Surrogate-model predictions:

With ML-r²SCAN+rVV10, we obtain for V₂O₅ (001) covered by K (110) (remark: this method failed a lab check) a work of separation of 1.95 J/m².

With ML-r²SCAN+rVV10, we obtain for Y(0001) on BaO-ended BaSnO3(001) (cubic perovskite structure) (remark: this method failed a lab check) a work of separation of 1.53 J/m².

Calculations on HfSi (111) covered by Li (110) with ML-r²SCAN+rVV10 (remark: this method failed a lab check) yield a work of separation of 1.87 J/m².

With ML-r²SCAN+rVV10, we obtain for TiC (001) covered by Ir (111) (remark: this method failed a lab check) a work of separation of 3.60 J/m².

With ML-r²SCAN+rVV10, we obtain for Nb(110) on W-ended WC(0001) (tungsten carbide structure) (remark: this method failed a lab check) a work of separation of 5.22 J/m².

With ML-r²SCAN+rVV10, we obtain for Sc(0001) on ZnF2(110) (rutile structure) (remark: this method failed a lab check) a work of separation of 2.99 J/m².

Calculations on Si-ended CoSi (111) covered by Bi (0001) with ML-r²SCAN+rVV10 (remark: this method failed a lab check) yield a work of separation of 1.26 J/m².

Calculations on CaO (001) covered by Al (111) with ML-r²SCAN+rVV10 (remark: this method failed a lab check) yield a work of separation of 0.83 J/m².

Calculations on corundum-type Al₂O₃ (112̄0) covered by Rh (001) with ML-r²SCAN+rVV10 (remark: this method failed a lab check) yield a work of separation of 1.74 J/m².

Calculations on Ta₂C (011̄1) covered by CuZn (110) with ML-r²SCAN+rVV10 (remark: this method failed a lab check) yield a work of separation of 3.07 J/m².

With ML-r²SCAN+rVV10, we obtain for Nb₂C (0001) covered by Pt₃Sn (111) (remark: this method failed a lab check) a work of separation of 4.87 J/m².

With ML-r²SCAN+rVV10, we obtain for Sn-ended Zr₂SnC (0001) covered by Ag (111) (remark: this method failed a lab check) a work of separation of 2.03 J/m².